Surrogate-model predictions

baddeleyite-type HfO2, nearest-neighbour configuration of substitutional Ta on the Hf site and an interstitial Cu atom
functional: ML-predicted HSE06
remark: shallow levels aren't counted
thermodynamic charge transition level (+1/0) from the valence band: 4.68 eV

corundum (Al2O3), Ca on Al's site next to Si on O's site
functional: estimated HSE06
remark: shallow levels aren't counted
thermodynamic +5/+3 level above the valence band: 2.27 eV

4H-SiC, interstitial Be next to interstitial H
functional: ML-HSE06
binding energy (positive if they attract) (Be_i(+2) + H_i(-1) → Be_i–H_i(+1)): 2.3 eV